Q: What does ML-HSE06 with spin–orbit coupling give for the interface of In0.3125Ga0.6875As0.0625Sb0.9375 with In0.125Al0.875As0.25Sb0.75, pseudomorphic on GaSb(001) (remark: this method failed a lab check)?
A: The electron barrier from the first layer into the second is 0.6 eV.

Task: estimate the ML-DFT (r2SCAN) result for a crystalline Al3Ag gate electrode on a-HfO2 (remark: a learned potential made the glass).
Answer: unrelaxed work of separation 2.0 J/m²

Task: estimate the ML-DFT (r2SCAN) result for Sr2Rh3NiSb4 (P-4m2).
Answer: predicted band gap 0.0 eV

Task: estimate the ML-r2SCAN+rVV10 result for Pd(001) on MoB2(10−14) (rhombohedral MoB2 structure) (remark: this method failed a lab check).
Answer: work of separation 4.1 J/m²

Q: What does ML-DFT (r2SCAN) give for monoclinic YTaO4 (yttrium orthotantalate) (P2/c)?
A: The mean lattice thermal conductivity with one isotope of each element at 300 K by the Boltzmann equation in r2SCAN is 7 W/(m K).

Q: What does ML-r2SCAN+rVV10 give for Ta(110) in contact with Sc2Si2O7(110) (remark: this method failed a lab check)?
A: The work of separation is 1.6 J/m².

Q: What does ML-r2SCAN+rVV10 with HSE06 band edges give for Li on V's site in NaLiV2Se2S2 (Pca21) (in the growth that favours it most) (remark: further charges may be stable)?
A: The formation energy with Fermi level in mid gap is 1.2 eV.

Task: estimate the ML-RPBE result for the (11-2) surface plane of monoclinic Tc6C5 (C2/m).
Answer: adsorption energy of C by RPBE 1.5 eV

Q: What does ML-r2SCAN+rVV10 give for P-3m1 CaCd2P2(0001) on I-42d AgGaTe2(110) (remark: this method failed a lab check)?
A: The work of separation is 0.5 J/m².

Task: estimate the ML model of the study of a defect (r2SCAN+rVV10, against HSE06's band edges) result for the P_S defect in triclinic As2S3 (diarsenic trisulfide) (P-1) (remark: further charges may be stable).
Answer: defect's formation energy in mid-gap, under the growth that favours it 1.8 eV

Task: estimate the ML-r2SCAN+rVV10 result for melt-quenched amorphous SiCaOxNy (Si:Ca = 71:29, O:N = 50:50) (remark: a learned potential made the glass).
Answer: density 2.8 g/cm³

Q: What does ML-DFT (r2SCAN) give for melt-quenched amorphous Nb0.52B0.48O2.02 (remark: a learned potential made the glass)?
A: The static dielectric constant is 12.